Surrogate-model predictions

film of ZrN(100) (Fm3̄m) on Cs₂SnCl₆(100) (Fm3̄m) by estimated r2SCAN+rVV10 (remark: this method failed a lab check: work of separation) → work per unit area to separate the interface into two free surfaces 0.36 J/m2
Fm-3m NaCl(110) on I4/mmm Sr2ZnN2(001) by estimated r2SCAN+rVV10 → work per unit area to separate the interface into two free surfaces 0.48 J/m2
Fm-3m Ni(111) on Ibam Ba2ZnSb2(110) by estimated r2SCAN+rVV10 (remark: this method failed a lab check: work of separation) → work per unit area to separate the interface into two free surfaces 1.25 J/m2
film of Pt₂Si(112) (I4/mmm) on MgNb₂O₆(010) (Pbcn) by estimated r2SCAN+rVV10 (remark: this method failed a lab check: work of separation) → work per unit area to separate the interface into two free surfaces 0.97 J/m2
film of AcH₂(111) (Fm3̄m) on V₃Si(111) (Pm3̄n) by estimated r2SCAN+rVV10 → work per unit area to separate the interface into two free surfaces 1.95 J/m2
Pm-3m KZnF3(110) on I-43m Li3NbO4(110) by estimated r2SCAN+rVV10 → work per unit area to separate the interface into two free surfaces 0.68 J/m2
film of RbF(100) (Fm3̄m) on IrP₃(100) (Im3̄) by estimated r2SCAN+rVV10 → work per unit area to separate the interface into two free surfaces 0.26 J/m2
film of Pb(100) (Fm3̄m) on ThRh₃(111) (Pm3̄m) by estimated r2SCAN+rVV10 → work per unit area to separate the interface into two free surfaces 2.59 J/m2
film of RuAl(110) (Pm3̄m) on Mo₃B₂(100) (P4/mbm) by estimated r2SCAN+rVV10 → work per unit area to separate the interface into two free surfaces 4.72 J/m2
film of TlCl(110) (Pm3̄m) on MgH₂(100) (P4₂/mnm) by estimated r2SCAN+rVV10 → work per unit area to separate the interface into two free surfaces 0.32 J/m2
film of TaN(100) (Fm3̄m) on Ti₂O(0001) (P3̄m1) by estimated r2SCAN+rVV10 → work per unit area to separate the interface into two free surfaces 4.33 J/m2
P4/mmm FePt(100) on P63mc CdSe(10-10) by estimated r2SCAN+rVV10 (remark: this method failed a lab check: work of separation) → work per unit area to separate the interface into two free surfaces 1.41 J/m2